NdZnAsO (P4/nmm), (102) surface by an ML model of the study of adsorption in HSE06 (starting from r²SCAN's structures) => adsorption energy of CO by HSE06 -0.30 eV
(101) tetragonal Fe₃Mn surface (I4/mmm, No. 139) by ML-RPBE => adsorption energy of OOH by RPBE 2.58 eV
(100) tetragonal GaCo₄Rh₃ surface (P4/mmm, No. 123) by ML-r2SCAN meta-GGA => adsorption energy of H2O by r2SCAN -0.47 eV
CsInB2N2 (P63/mmc), (11-20) surface by ML-RPBE => adsorption energy of O by RPBE -0.10 eV
(021) orthorhombic Ru₂SiB₂ surface (Cmmm, No. 65) by ML-RPBE => adsorption energy of S by RPBE -1.07 eV
SrY3Te4 (P63mc), (11-20) surface by ML-RPBE => adsorption energy of NH by RPBE -1.16 eV
(100) orthorhombic Al₂Sc₁₅Br₆O₄ surface (Pnma, No. 62) by ML-BEEF-vdW, on RPBE's structures => adsorption energy of O by BEEF-vdW -3.22 eV
Ta3Ti2Nb9Ir3W (R3m), (11-20) surface by ML-BEEF-vdW, on RPBE's structures => adsorption energy of H by BEEF-vdW -0.90 eV